W (110) in contact with AlN (101̄0) by ML-r2SCAN+rVV10 (remark: this method failed a lab check) => interfacial cleavage energy 3.06 J m⁻²
RuB2 on CdSe(0001) by ML-DFT (r2SCAN) => interface energy per unit area 1.52 J m⁻²